Machine-learning estimates, not calculations

crystal	symmetry	system	theory	remark	+1/0 level, VBM-referenced [eV]
4H-SiC	P63mc	Pt occupying one C site and the Zn-on-C substitution side by side	ML-estimated HSE06	shallow levels aren't counted	1.19